Rough figures, taken from calculations and perturbed at random

At the approximate r²SCAN level, interstitial Zn (Zn(i)) diffusion in yttrium aluminum oxide Y3Al5O12 [Ia-3d] (garnet, doubly positive) shows a migration barrier (in all three dimensions) of 0.15 eV.

According to approximate HSE, W migration by the vacancy mechanism in TiO2 [I41/amd] (anatase, on Ti's site, paired with a vacancy of Ti, charge -2) has a migration barrier (along [1 0 0]) of 2.96 eV.

At the approximate r²SCAN level, Si-vacancy-assisted migration of Si-site B in Si [Fd-3m] (diamond-cubic, singly negative, unpaired electrons: 2) shows a migration barrier (in all three dimensions) of 2.52 eV.

According to approximate r²SCAN, Zn-vacancy-assisted migration of Zn-site Ga in zinc telluride ZnTe [F-43m] (zinc-blende, singly negative) has a migration barrier (in all three dimensions) of 1.69 eV.

According to approximate HSE, interstitial He (He(i)) diffusion in yttrium oxide Y2O3 [Ia-3] (bixbyite, net charge 0) has a migration barrier (in all three dimensions) of 1.36 eV.

According to approximate r²SCAN, interstitial Ru (Ru(i)) diffusion in BN [F-43m] (zinc-blende, doubly positive) has a migration barrier (in all three dimensions) of 3.81 eV.

At the approximate r²SCAN level, interstitial Fe (Fe(i)) diffusion in tungsten selenide WSe2 [P63/mmc] (bulk 2H, net charge 0, unpaired electrons: 2) shows a migration barrier (within the (0 0 1) plane) of 0.83 eV.

At the approximate r²SCAN level, P migration by the vacancy mechanism in SiC [P63mc] (4H, on Si's site, paired with a vacancy of Si, charge -2, unpaired electrons: 1) shows a migration barrier (within the (0 0 1) plane) of 3.6 eV.

At the approximate r²SCAN level, interstitial Si (Si(i)) diffusion in zinc sulfide ZnS [F-43m] (zinc-blende, net charge 0) (remark: At the highest saddle the closed shell isn't the lowest electronic state) shows a migration barrier (in all three dimensions) of 0.15 eV.

At the approximate HSE level, Mg-vacancy-assisted migration of Mg-site Cu in magnesium oxide MgO [Fm-3m] (rock-salt, doubly negative, unpaired electrons: 1) (remark: The lowest form has the vacancy as far from the guest as the definition allows, so they may repel, and be kept together only by the definition) shows a migration barrier (in all three dimensions) of 2.38 eV.

At the approximate HSE level, interstitial B (B(i)) diffusion in beryllium oxide BeO [P63mc] (wurtzite, triply positive) (remark: r2SCAN's barrier changed by +0.32 eV from the smaller supercell to the larger, so it may not be converged in the cell's size) shows a migration barrier (in all three dimensions) of 1.84 eV.

According to approximate HSE, F migration by the vacancy mechanism in ZrO2 [P42/nmc] (tetragonal, on O's site, paired with a vacancy of O, charge +3) (remark: The guest and the vacancy have formal charges of one sign, so they may repel, and be kept together only by the definition) has a migration barrier (within the (0 0 1) plane) of 0.65 eV.

According to approximate HSE, interstitial Al (Al(i)) diffusion in Si3N4 [P63/m] (β-phase, singly positive) has a migration barrier (along [0 0 1]) of 0.26 eV.

According to approximate HSE, La-vacancy-assisted migration of La-site Hf in lanthanum oxide La2O3 [P-3m1] (hexagonal, doubly negative) has a migration barrier (within the (0 0 1) plane) of 1.56 eV.

According to approximate HSE, interstitial Co (Co(i)) diffusion in yttrium fluoride YF3 [Pnma] (orthorhombic, net charge 0, unpaired electrons: 1) has a migration barrier (along [0 1 0]) of 0.16 eV.

At the approximate HSE level, interstitial B (B(i)) diffusion in Ge [Fd-3m] (diamond-cubic, singly positive) shows a migration barrier (in all three dimensions) of 0.03 eV.